## Sc(SeO₃)Cl (space group Pbca)
ML-r²SCAN+rVV10 shifted to the HSE06 gap results
static refractive index n(0): 1.85

## Sr₄SnSe₅ (space group I4)
ML-r²SCAN+rVV10 results
F_vib(1000 K): -486 meV per atom

## KLiPuBr6 (space group Pca21)
ML-r²SCAN+rVV10 results
estimated E_g^dir: 0.90 eV

## Ra₄Y₂MnGa₂Cl₂O₁₁ (space group P1̄)
ML-r2SCAN results
theoretical minimum κ_L: 0.86 W m-1 K-1